# Values estimated by a neural network for known or invented materials

Formula & Symmetry & Method & Piezoelectric coefficient d_33 maximized over crystal orientation [pC/N] \\
\hline
Gd₂Mg₂SiO₇ & P4̄2₁m, #113 & ML-r²SCAN and HSE06 & 3.8 \\